Specification: ML-estimated melting point of indium zinc selenide (In<sub>4</sub>ZnSe<sub>7</sub>), 1240 K

Specification: ML-estimated melting point of Sr(AsO<sub>3</sub>)<sub>2</sub> (Pa-3), 1234 K